ML-r²SCAN predicts that Ca3WZn in C2/m has a rms Fermi velocity of 3.0 ×10⁵ m/s.
ML-r²SCAN predicts that Co15GeB16 in Cm, no. 8 has a states at Fermi level of 0.30 per eV per atom.
ML-r²SCAN shifted to the HSE06 gap gives C13H7Cl3O2 in P-1, no. 2 an efficiency of an ideal solar cell 0.5 μm thick by direct absorption of 1 %.
ML-r²SCAN gives ZrPtP in Pnma, no. 62 a vibrational free energy (1000 K) of -385 meV/atom.
ML-r²SCAN gives NdZrGe in P4/nmm, no. 129 a Young's modulus of 111 GPa.
ML-r²SCAN predicts that Hf3Ni in Fm-3m has a magnon bandwidth of 118 meV.
ML-r²SCAN+rVV10 gives Ba18As3P6IBr6Cl2 in P3m1, no. 156 an estimated gap slope with log volume of 1.5 eV.
ML-r²SCAN gives La3SnN in Pm-3m, no. 221 a resistivity times mean free path of 15 ×10⁻¹⁶ Ω m².